Estimated by a model fitted to DFT

ML-estimated r2SCAN+rVV10 predicts that rhombohedral strontium cyanamide (01-12) on top of monoclinic lanthanum tantalate (001) has a work of separation of 1.42 J/m².
ML-estimated r2SCAN+rVV10 predicts that Pm-3m LaAlO3(110) on R-3m SnSb2Te4(0001) has a work of separation of 0.36 J/m².
ML-estimated r2SCAN+rVV10 gives tetragonal pentatantalum trisilicide (110) on top of hexagonal tungsten mononitride (0001) a work of separation of 6.06 J/m².
ML-estimated r2SCAN+rVV10 predicts that orthorhombic YCuS2 (001) on top of orthorhombic SrGa2Te4 (110) has a work of separation of 0.46 J/m².
ML-estimated r2SCAN+rVV10 predicts that antifluorite dirhodium phosphide (100) on top of AlB2-type ThNi2 (10-10) has a work of separation of 4.96 J/m².
ML-estimated r2SCAN+rVV10 predicts that Fm-3m Rh(111) on I-42d CuGaSe2(101) (remark: this method failed a lab check: work of separation) has a work of separation of 2.03 J/m².
ML-estimated r2SCAN+rVV10 predicts that cubic gallium nitride (110) on top of chalcopyrite silver aluminum telluride (101) has a work of separation of 0.86 J/m².
ML-estimated r2SCAN+rVV10 gives P6/mmm NdGa2(0001) on Fm-3m Ag(100) a work of separation of 2.16 J/m².
ML-estimated r2SCAN+rVV10 predicts that tetragonal MnGa (001) on top of cubic SnF3 (100) (remark: this method failed a lab check: work of separation) has a work of separation of 1.66 J/m².
ML-estimated r2SCAN+rVV10 predicts that trigonal Co2AlSi2 (0001) on top of cubic calcium fluoride (111) (remark: this method failed a lab check: work of separation) has a work of separation of 0.61 J/m².
ML-estimated r2SCAN+rVV10 gives monoclinic indium germanate (010) on top of cubic strontium chloride (111) a work of separation of 0.82 J/m².
ML-estimated r2SCAN+rVV10 predicts that tetragonal Ti5Si4 (001) on top of tetragonal lanthanum oxychloride (001) (remark: this method failed a lab check: work of separation) has a work of separation of 0.69 J/m².